Machine-learning estimates, not calculations

We ran ML-predicted HSE06 on a complex of interstitial C and an extra, interstitial O atom in bixbyite Y2O3 and found that its binding energy (positive if they attract) (C_i(0) + O_i(-2) → C_i–O_i(-2)) is 0.42 eV.

When the W_Cu-H_i complex in cuprite Cu2O is calculated with ML-estimated HSE06, the E_B (neutral) is 1.11 eV.

We ran surrogate HSE06 on the B_La-V_La complex in hexagonal La2O3 (P-3m1) and found that its energy released by the reaction B_La(0) + v_La(-3) → B_La–v_La(-3) is 0.37 eV.

We ran surrogate HSE06 on the nearest-neighbour pair of one N atom in an interstitial position and Ta at a site normally held by Zr in monoclinic ZrO2 (P21/c) and found that its pair binding energy at total charge +3 is -0.3 eV.

We ran ML-estimated HSE06 on the H_i-N_i pair in HfSiO4 (I41/amd) and found that its binding energy (positive if they attract) (H_i(+1) + N_i(+2) → H_i–N_i(+3)) is -0.54 eV.

We ran ML-HSE06 on the Mn_i defect paired with a single Mo atom replacing In at nearest-neighbour distance in bixbyite In2O3 (Ia-3) and found that its stabilization energy of the pair in Mo_In(+2) + Mn_i(+2) → Mo_In–Mn_i(+4) is -1.19 eV.

We ran ML-predicted HSE06 on a complex of a Se atom occupying an O site and a N_i interstitial in β-Ga2O3 (C2/m) and found that its binding energy (positive if they attract) (Se_O(0) + N_i(0) → Se_O–N_i(0)) is -0.17 eV.

We ran surrogate HSE06 on a nearest-neighbor pair of Y replacing a Zr atom and a Mn_Hf substitution in Hf0.5Zr0.5O2 in hafnia's polar orthorhombic form, with Hf and Zr in alternate (001) planes and found that its fixed-charge binding energy (q = 0) is 0.31 eV.

We ran ML-estimated HSE06 on a complex of Be at an Al site and Zr in place of one Al atom in α-Al2O3 and found that its binding energy (positive if they attract) (Be_Al(+1) + Zr_Al(+1) → Be_Al–Zr_Al(+2)) is 0.06 eV.

We ran ML-estimated HSE06 on Mn on the Al sublattice and the Al_N substitutional defect side by side in wurtzite AlN and found that its binding energy for Al_N(+2) + Mn_Al(0) → Al_N–Mn_Al(+2) is 3.11 eV.

We ran ML-predicted HSE06 on an extra Ni atom between lattice sites adjacent to Mg on the Hf sublattice in monoclinic HfO2 and found that its binding energy (positive if they attract) (Mg_Hf(-2) + Ni_i(+3) → Mg_Hf–Ni_i(+1)) is 2.68 eV.

When boron at a strontium site next to a vacant strontium site in tetragonal SrTiO3 is calculated with ML-predicted HSE06, the binding energy (positive if they attract) (B_Sr(+2) + v_Sr(0) → B_Sr–v_Sr(+2)) is 0.45 eV.

We ran ML-estimated HSE06 on a complex of scandium on the gallium site and interstitial chromium in wurtzite GaN (P63mc) and found that its binding energy, neutral complex from neutral partners is 0.41 eV.

When the first-neighbour pair formed by Te occupying one O site and the Ta_Zr substitutional defect in zircon, ZrSiO4 is calculated with ML-predicted HSE06, the binding energy (positive if they attract) (between neutral defects) is 0.67 eV.

We ran surrogate HSE06 on the Li_i defect and an interstitial Be atom on neighbouring sites in germanium and found that its energy lowering upon pairing, Be_i(0) + Li_i(+1) → Be_i–Li_i(+1) is 0.51 eV.

When Y on the Ga site next to Zr replacing an In atom in crystalline InGaZnO4, with Ga and Zn ordered in rows is calculated with ML-estimated HSE06, the binding energy (attraction positive) for Y_Ga(0) + Zr_In(+1) → Y_Ga–Zr_In(+1) is 0.14 eV.